Neural-network predictions for real and hypothetical materials:

LaAu₄Al₄ (P4₂/nmc)
functional: ML-r2SCAN meta-GGA
interband imaginary permittivity ε″ at 5 eV: 5.91